# Predictions of a model fitted to DFT for materials that may not exist (not calculations)

ML-DD-RSH-CAM with spin-orbit coupling run on orthorhombic Sc2H3In3O9 in #62 finished: predicted E_g = 5.88 eV
ML-HSE run on tetragonal Mg4Ca4Te3Se7 in #79 finished: predicted E_g = 0.44 eV
ML-HSE run on monoclinic C12H8CaGd2O6 in #14 finished: predicted E_g = 4.57 eV
ML-HSE run on tetragonal barium silver indium telluride (Ba2AgInTe4) in #121 finished: predicted E_g = 1.50 eV
ML-HSE run on monoclinic NaSbO4H2 in #15 finished: predicted E_g = 4.72 eV
ML-HSE run on Mg3Zr2S7 in Cmcm finished: predicted E_g = 1.67 eV
ML-GW (G0W0 from r²SCAN) run on Ag2GeTeS2 in Imm2 finished: predicted E_g = 0.99 eV
ML-HSE run on monoclinic Mn3Ge3Te2SO3 in #11 finished: predicted E_g = 1.18 eV